Ce2ISe3 (R-3m, No. 166) by ML-r²SCAN+U+rVV10 shifted to the HSE06 gap => onset of direct absorption at 1 per μm 1.25 eV